ML-r²SCAN+rVV10 predicts that monolayer SnS2 on Co(10-10) has a unrelaxed work of separation of 5.8 J/m². ML-r2SCAN meta-GGA gives the (101̄0) AuMgAs surface in P6̄2m, No. 189 a work function of 4.3 eV. ML-r2SCAN meta-GGA predicts that the (100) Rb₂S₃ surface in Cmc2₁, No. 36 has an ionization energy of 4.3 eV. an ML model of the study of adsorption in HSE06 (starting from r²SCAN's structures) predicts that the (0001) Mo surface in P6₃/mmc, No. 194 has an adsorption energy of H by HSE06 of -0.8 eV. ML-r2SCAN meta-GGA gives Y3FeO7 in Cmcm a static dielectric constant of 35. ML-r²SCAN+rVV10 predicts that C14H6Dy2K2O18 in P-1 (remark: 4f levels left out) has a predicted band gap of 3.5 eV. ML-r²SCAN+rVV10 predicts that glassy Ag₃₃Ge₂₇Te₂₇Se₁₃ (remark: a learned potential made the glass) has a Young's modulus of 37 GPa. ML-r2SCAN meta-GGA gives a pair of Fe_Co and Co_Fe antisite defects in Co₄Fe₃V in Im3̄m, No. 229 (charge: 0) an energy to exchange two nearby atoms of 0.2 eV. ML-r2SCAN meta-GGA gives Ir₃Mo on a-HfSiO₄ (remark: a learned potential made the glass) a unrelaxed work of separation of 1.3 J/m². ML-r²SCAN+rVV10 gives glassy Se₇₉Ge₁₁P₁₀ (remark: a learned potential made the glass) a Young's modulus of 13 GPa. ML-HSE06 with spin-orbit coupling where it matters, over all directions gives SbH₃F₂ in I4̄, No. 82 a mean electron effective mass of 0.8 m_e. ML-r2SCAN meta-GGA predicts that Al₂SrSi₂ in P6₃/mmc, No. 194 has a shear modulus of 40 GPa. ML-HSE06+SOC gives In0.75Ga0.25As0.625P0.375/In0.1875Ga0.8125As0.8125P0.1875 on GaAs(001) (remark: this method failed a lab check) a hole barrier from the first layer into the second of 0.1 eV. ML-r2SCAN meta-GGA predicts that Ba₇SiGa₆O₁₈ in R3̄, No. 148 (at a temperature of 300 K) has an isotopically pure lattice thermal conductivity of 1.2 W/(m K). ML-r2SCAN meta-GGA predicts that the (001) Ga₂PtBa surface in Cmcm, No. 63 has a surface energy of 0.9 J/m2. ML-r²SCAN with hybrid band edges predicts that a GaN channel with an a-GaScO₃ dielectric (remark: a learned potential made the glass; this method failed a lab check) has an electron barrier of 1.2 eV. ML-r2SCAN meta-GGA predicts that ZrInAgSe₃ in C222₁, No. 20 has an electronic permittivity of 13. ML-r2SCAN meta-GGA predicts that Ga₄CuRh₅ in P4/mmm, No. 123 has a phonon-limited resistivity at 300 K of 8 μΩ cm. ML-r2SCAN meta-GGA gives glassy MgO–La₂O₃–Al₂O₃–SiO₂ (68.8 mol% MgO, 14 mol% La₂O₃, 13.4 mol% Al₂O₃, 3.8 mol% SiO₂) (remark: a learned potential made the glass) a formation energy of -3.1 eV/atom. ML-r2SCAN meta-GGA gives Tl₂Pb₂Se in R3̄m, No. 166 a bulk modulus of 29 GPa. ML-HSE06 hybrid DFT gives Pb_Bi in BiSrO₂Br in Cmcm, No. 63 (remark: further charges may be stable) a transition level above valence band (+1/0) of 0.7 eV. ML-r2SCAN meta-GGA gives GaSiS₃ in R3̄, No. 148 an electronic permittivity by r2SCAN of 6.7. ML-r2SCAN meta-GGA gives Mg₂TeS in Cm, No. 8 a static dielectric constant of 7. ML-r2SCAN meta-GGA gives the (10-11) surface of Mg3Mn2N4 in R-3m a surface energy of 1.3 J/m2. ML-r2SCAN meta-GGA predicts that Hf₄Si in C2/m, No. 12 has a predicted band gap of 0.0 eV. ML-r²SCAN with HSE06's shift predicts that amorphous Mo65Y35 oxide (remark: a learned potential made the glass; this method failed a lab check) has a predicted Tauc gap of 4.1 eV. ML-r2SCAN meta-GGA gives Si as a dilute alloying solute in Ir in Fm3̄m, No. 225 a heat of solution from its element of -0.4 eV. ML-r2SCAN meta-GGA predicts that amorphous SiO2/HfO2 with an oxide layer of 75% Ac and 25% Ge (remark: a learned potential made the glass; this method failed a lab check; the HfO2 is largely crystalline) has a threshold shift of -0.53 V. ML-r²SCAN+rVV10 predicts that MgSrSb₂ in P4/nmm, No. 129 has a plasma frequency of 4.1 eV. ML-r²SCAN with HSE06's shift gives glassy Bi₂O₃-GeO₂ (molar ratio 72.4:27.6) (remark: a learned potential made the glass; this method failed a lab check) a predicted Tauc gap of 3.2 eV. ML-r2SCAN meta-GGA gives a pair of Ag_Ge and Ge_Ag antisite defects in Ag₂CaGe₂ in I4/mmm, No. 139 (charge: 0) an energy to exchange two nearby atoms of 0.8 eV. ML-r2SCAN meta-GGA gives the (0001) surface of Cs3Bi2Br6F3 in P-3m1 an ionization energy of 6.5 eV.